Machine-learning estimates, not calculations

Calculations on TaNi₂(110) (I4/mmm)/BeSiN₂(010) (Pna2₁) with ML-predicted r2SCAN+rVV10 (remark: this method failed a lab check: work of separation) yield a work of interfacial separation of 2.83 J/m². With ML-predicted r2SCAN+rVV10, we obtain for Fm-3m Ir(100) on Pn-3m Cu2O(110) (remark: this method failed a lab check: work of separation) a work of interfacial separation of 2.8 J/m².